Surrogate-model predictions

* SiC, Ti_Si–V_Si pair in charge state -1, 4H: surrogate r2SCAN hopping barrier for long-range diffusion 4.32 eV